According to ML-r²SCAN, the a-SiO₂/a-HfO₂ interface with Ac–Ce oxide interlayer (cation ratio 50:50) (remark: a learned potential made the glass; this method failed a lab check; the HfO2 is largely crystalline) has a change in threshold voltage of -0.540 V.
According to ML-r²SCAN+rVV10, Cr-H-Pt glass (32 at.% H and 27 at.% Pt, balance Cr, mass density 2.401 g cm⁻³) (remark: a learned potential made the glass) has an E-modulus of 153 GPa.
According to ML-r²SCAN, rhombohedral Ca₂Ni₃Ir (space group R3̄m, #166) has an estimated band gap of 0.00 eV.
According to ML-r²SCAN, monoclinic Ba₈PtAg₂ (space group C2/m, #12) has a free-carrier plasma frequency of 1.59 eV.
At the ML-r²SCAN+rVV10 level, Sr3Bi2O (space group Pbam) shows an average electron effective mass of 0.36 m0.
According to ML-r²SCAN+rVV10, tetragonal Hf₆Co₂RhSe₁₀ (space group I4/m, #87) has a G-modulus of 38.2 GPa.
According to ML-BEEF-vdW, on RPBE's structures, the orthorhombic UAu₄Ga₂(110) surface (space group Cmmm, #65) has a ΔE_ads of C* (DFT, BEEF-vdW) of 3.07 eV.
According to ML-r²SCAN+rVV10 with HSE06 band edges, a Pd(111) contact to single-layer Bi₂Se₃ (remark: this method failed a lab check) has a Φ_Bn of -0.49 eV.
At the ML-r²SCAN level, tetragonal EuRh₂B₂N (space group I4/mmm, #139) shows an estimated band gap of 0.00 eV.
According to ML-r²SCAN+rVV10, Si₂₄.₉Lu₁₀.₆B₂.₃O₄₈.₆N₁₃.₇ glass (remark: a learned potential made the glass) has a material density of 4.42 g/cm^3.
According to an ML model of a learned potential, S-As-Te glass (24 at.% As and 11 at.% Te, balance S) has a mass density ρ_m of 3.14 g/cm^3.
At the ML-RPBE level, the orthorhombic SrPtCu(101) surface (space group Imma, #74) shows a DFT-RPBE adsorption energy E_ads of O of -0.52 eV.
At the ML-r²SCAN with HSE06 band edges level, ScIr₂ deposited on GaP(110) (remark: this method failed a lab check) shows a Φ_Bn of 1.04 eV.
At the ML-r²SCAN level, the rhombohedral MgCr₆S₈(112̄0) surface (space group R3̄, #148) shows an E_ads(O) from r2SCAN of -0.07 eV.
According to ML-r²SCAN+rVV10, Bi-N-H glass (37 at.% N and 17 at.% H, balance Bi, mass density 2.090 g cm⁻³) (remark: a learned potential made the glass) has an E_form of 0.05 eV per atom.
According to ML-HSE06 with spin–orbit coupling, the Cd₀.₃₇₅Mg₀.₆₂₅S₀.₉₃₇₅Te₀.₀₆₂₅/AlGaAs (Al content 37.5%) heterojunction, pseudomorphic on GaSb(001) (remark: this method failed a lab check) has a valence band discontinuity ΔE_v (positive if higher in Cd₀.₃₇₅Mg₀.₆₂₅S₀.₉₃₇₅Te₀.₀₆₂₅) of -1.39 eV.
According to ML-r²SCAN, Ba6Ca4Zn2Au3 (space group I-4m2) has an electron-phonon resistivity at 300 K of 114 μΩ cm.
At the ML-r²SCAN with hybrid band edges level, Si₀.₈Mg₀.₂O₁.₈ in contact with Si₃Ge (remark: a learned potential made the glass; this method failed a lab check) shows a conduction band discontinuity (Si₀.₈Mg₀.₂O₁.₈ minus Si₃Ge) of 3.05 eV.
At the ML-r²SCAN+rVV10 with HSE06 band edges level, tetragonal Y₂BiO₂(101)/cubic SrTiO₃(110) (remark: this method failed a lab check) shows a Φ_Bn of 0.11 eV.
At the ML-r²SCAN+rVV10 level, orthorhombic MgCd₂NiP₂Cl₂ (space group I2₁2₁2₁, #24) shows a G-modulus of 12.4 GPa.
According to ML-r²SCAN+rVV10 with HSE06 band edges, P63/mmc Mg(10-11) on Pnma BaCO3(100) (remark: this method failed a lab check) has a Φ_Bn of 1.63 eV.
At the ML-r²SCAN with HSE06 band edges level, interstitial O in GeBPO5 (space group C2) (in the growth that favours it most) (remark: further charges may be stable) shows a midgap formation energy of 1.56 eV.
At the ML-r²SCAN+rVV10 level, Se-S-Ge-Si glass (21 at.% S, 17 at.% Ge and 6 at.% Si, balance Se) (remark: a learned potential made the glass) shows a material density of 3.56 g/cm^3.
According to ML-r²SCAN, Zr₂Ga deposited on O-terminated diamond(111) has an interface energy of -6.33 J m-2.
According to ML-r²SCAN, cubic RbVN₂ (space group Fd3̄m, #227) has an average electron effective mass of 0.39 m0.
According to ML-r²SCAN+rVV10, perovskite LaRhO₃(110) with a hexagonal ScB₂(101̄1) overlayer (remark: this method failed a lab check) has an interface separation energy of 3.60 J m-2.
According to ML-r²SCAN, a dilute Al impurity in Ag has a solution energy E_sol (elemental solute reference) of -0.16 eV.
According to ML-r²SCAN, orthorhombic La₃Cu₃Ga₈ (space group Immm, #71) has an estimated band gap of 0.00 eV.
At the ML-r²SCAN level, NiCuAl (space group Pnma) shows an enthalpy of formation of -0.35 eV per atom.
At the ML-r²SCAN+D3 level, amorphous Ge38Si6S56 (remark: a learned potential made the glass) shows an E_form of -0.29 eV per atom.
At the ML-r²SCAN+rVV10 with HSE06 band edges level, a PdBi₂ contact to single-layer MoSi₂N₄ (remark: this method failed a lab check) shows a Φ_Bn of 0.16 eV.
According to ML-r²SCAN+U, tetragonal Ba₂Cr₂As₄O₁₁ (space group I4/mcm, #140) has a bulk modulus of 51.9 GPa.